ML-r²SCAN gives Cd2S6Sn2Ti [No. 12] a plasma frequency of 0.6 eV.
ML-r²SCAN gives a single Al ↔ Ba site swap in Al13Ba7 [No. 164] (charge: 0) a swap energy ΔE_swap for two nearby atoms of 1.9 eV.
ML-HSE06 + SOC predicts that GaAs0.1875P0.75Sb0.0625/Al0.1875Ga0.8125As grown on GaP(001) (remark: this method failed a lab check) has a valence band offset Ev(GaAs0.1875P0.75Sb0.0625) − Ev(Al0.1875Ga0.8125As) of -0.2 eV.
ML-r²SCAN+U predicts that Ba8CdO32Si8Ti3 [No. 75] has a formation energy per atom of -3.2 eV atom⁻¹.
ML-r²SCAN+rVV10 gives the MgP2Sn (11-1) surface [No. 5] a VBM depth below vacuum of 5.4 eV.
ML-r²SCAN predicts that the (01-15) surface of CdTi4S8 [R-3m] has an E_vac − EF of 5.1 eV.
ML-r²SCAN+rVV10 gives amorphous Si62Ga13Zr13Sb12 oxide (remark: a learned potential made the glass) a modulus of elasticity in tension of 66 GPa.
ML-HSE06 + SOC gives In0.5625Al0.4375As/In0.8125Ga0.1875As0.6875Sb0.3125 grown on AlP0.1875Sb0.8125(001) (remark: this method failed a lab check) a valence band offset Ev(In0.5625Al0.4375As) − Ev(In0.8125Ga0.1875As0.6875Sb0.3125) of -0.5 eV.
ML-r²SCAN gives C4LaMn4 [No. 8] a formation energy per atom of -0.1 eV atom⁻¹.
ML-r²SCAN+rVV10 with HSE06 band edges gives GaAs(111)B with a CuPN2(100) overlayer a valence band offset Ev(CuPN2) − Ev(GaAs) of -0.7 eV.
ML-r²SCAN predicts that AgDyTl2 [No. 139] has a plasma frequency of 5.0 eV.
ML-r²SCAN gives Ba3Os/a-HfO2 (remark: a learned potential made the glass; this method failed a lab check) an effective work function of the metal on the dielectric of 3.2 eV.
ML-HSE06 + SOC gives Hg0.5625Cd0.3125Mg0.125S0.375Se0.625/In0.625Ga0.375As on InP(110) (remark: this method failed a lab check) a valence band offset Ev(Hg0.5625Cd0.3125Mg0.125S0.375Se0.625) − Ev(In0.625Ga0.375As) of -0.6 eV.
ML-r²SCAN predicts that Y3Sb/a-SiO2 (remark: a learned potential made the glass) has a rigid work of separation of 2.6 J m⁻².
ML-r²SCAN gives Al5CuTe8 [No. 216] a formation energy per atom of -0.5 eV atom⁻¹.
ML-r²SCAN predicts that AuBiMg2Sn [No. 127] has a formation energy per atom of -0.2 eV atom⁻¹.
ML-r²SCAN+rVV10 on a learned potential's paths predicts that Te migration by the interstitial mechanism in BiIn2Te4 [R-3m] (path: the easiest) has a migration energy of 0.4 eV.
ML-r²SCAN+rVV10 with HSE06 band edges predicts that t-ZrO2(101) with an AlInAs2(001) [zincblende (100)] overlayer has a valence band offset Ev(AlInAs2) − Ev(ZrO2) of 3.7 eV.
ML-r²SCAN predicts that Ca3O5Zr [No. 1] has a formation energy per atom of -3.4 eV atom⁻¹.
ML-r²SCAN+rVV10 with HSE06 band edges gives RbLaSe2(0001) with a Bi2GeO5(110) overlayer a valence band offset Ev(Bi2GeO5) − Ev(RbLaSe2) of -1.6 eV.
ML-r²SCAN gives the (110) surface of CaRhAs [I4/mmm] an E_ads of NH3 (r2SCAN) of -1.0 eV.
an ML model of the study of adsorption in HSE06+D4 (starting from r²SCAN's structures) gives the Nb2O5 (100) surface [No. 15] a HSE06-D4 adsorption energy of H2O of -1.0 eV.
ML-r²SCAN with HSE06 band edges predicts that VIr on a Ga2AsSb(110) substrate (remark: this method failed a lab check) has an electron Schottky barrier of 0.1 eV.
ML-r²SCAN+rVV10 gives Ac3DySe2Te2 [No. 115] (remark: 4f levels left out) an estimated electronic band gap of 0.0 eV.